# Approximate values from a learned model for real and hypothetical materials (not simulated directly)

| compound | space group | system | method | remark | result |
|---|---|---|---|---|---|
| melt-quenched amorphous Zn-Ga-In-O (cation ratio Zn:Ga:In = 78:12:10) | - | - | ML-r²SCAN+rVV10 | a learned potential made the glass | energy of formation -1.63 eV/atom |
| hexagonal ScNbSe2 | P-6m2 | (10-13)-oriented surface | ML-r²SCAN | - | electron work function 3.26 eV |
| Ag3TaSe3O | P-1 | - | ML-r²SCAN+rVV10 | - | predicted band gap 1.21 eV |
| cubic ZnTe(111)B/hexagonal LaBr3(10-10) heterojunction | - | - | ML-r²SCAN+rVV10 with HSE06 band edges | - | valence band discontinuity ΔEv (positive if higher in ZnTe) 2.58 eV |
| rhombohedral HfCuPdZn | R-3m | - | ML-r²SCAN | - | Drude plasma frequency 4.72 eV |
| Sc6MnGa5 | Immm | - | ML-r²SCAN | - | Drude plasma frequency 3.02 eV |
| AlGaN2(10-10)–Mo3Ga interface | - | - | ML-r²SCAN with HSE06 band edges | this method failed a lab check | barrier height ΦBn 1.79 eV |
| film of cubic KTaO3(110) on cubic BN(110) | - | - | ML-r²SCAN+rVV10 | this method failed a lab check | work of separation (WoS) 1.26 J/m2 |
| Hf2MgGa2As2P4 | P2/m | - | ML-r²SCAN | - | Drude plasma frequency 2.67 eV |
| orthorhombic ZnSnHgSe4 | Pbcn | - | ML-r²SCAN | - | predicted band gap 0.95 eV |
| tetragonal RbAlSiO4 | I-4 | - | ML-HSE06 | - | predicted band gap 6.39 eV |
| crystalline Al on top of a-ZrO2, with 4.5 interfacial O atoms per nm² | - | - | ML-r²SCAN | a learned potential made the glass; this method failed a lab check | effective work function of the metal on the dielectric 3.53 eV |